However they are worded, all statements below give machine-learned estimates of the named method's results, not calculations or measurements. Some random noise has been added.

For the minimum segregation energy (interface minus semiconductor interior, at the most favourable site) for an interface between PtGe (MnP type) and Si(111) containing a single B interstitial (remark: an idealized interface), the estimated r2SCAN value is -2.05 eV.
Note on a substitutional Ge atom at the junction of ErSi (CrB type) and Si(110) (remark: an idealized interface): segregation energy (best interface site versus semiconductor bulk, negative values favour pile-up) with estimated r2SCAN is 0.2 eV.
The estimated r2SCAN functional places the interfacial dopant segregation energy for a single B atom replacing Si at the HfGe/Si(001) interface (remark: an idealized interface) at -1.3 eV.
The estimated r2SCAN value of the interface segregation energy for the C_i defect where ZrGe2 (C49) meets Ge(001) (remark: an idealized interface) is -3.1 eV.
Within the estimated r2SCAN approximation, the segregation energy (best interface site versus semiconductor bulk, negative values favour pile-up) for Sn substituting for Si at the Tm (hcp)/SiGe(110) interface (remark: an idealized interface) takes the value -0.5 eV.
The estimated r2SCAN result for the segregation energy (best interface site versus semiconductor bulk, negative values favour pile-up) of C substituting for Si at the interface that Si(001) forms with Hf3Ge2 (remark: an idealized interface) is about -0.9 eV.
When one Au atom in an interstitial position at the junction of TiGe2 (C54) and Ge(111) (remark: an idealized interface) is treated with estimated r2SCAN, the energy of segregation (dopant at the optimal interface site minus dopant in the semiconductor) is about -1.68 eV.
We consider an extra Pd atom between lattice sites at the interface of amorphous Al0.6Si0.4O1.7 on Si(001) (remark: an idealized interface; a learned potential made the glass), for which the estimated r2SCAN segregation energy (negative when the best interface site is more stable than a site inside the semiconductor) is 0.05 eV.
With estimated r2SCAN, the minimum segregation energy (interface minus semiconductor interior, at the most favourable site) for the Ti/Si(001) heterointerface hosting a substitutional N atom (remark: an idealized interface) is about -3.74 eV.
We report the estimated r2SCAN interface segregation energy for an extra B atom between lattice sites where amorphous Zr0.9Y0.1O1.95 meets Si(001) (remark: an idealized interface; a learned potential made the glass) as -2.60 eV.
